Machine-learning estimates, not calculations

{"formula": "monoclinic hafnium oxide", "sg": "No. 14", "case": "Se_O-Sc_Hf complex", "xc": "ML-hybrid DFT (HSE06)", "binding energy (Sc_Hf• + Se_O•••••• ⇌ (Sc_Hf-Se_O)•••••••, energy released on pairing) [eV]": 2.15}
{"formula": "4H-silicon carbide", "sg": "No. 186", "case": "Oᵢ-Crᵢ complex", "xc": "ML-predicted hybrid DFT (HSE06)", "binding energy (Crᵢ• + Oᵢ× ⇌ (Crᵢ-Oᵢ)•, energy released on pairing) [eV]": 1.22}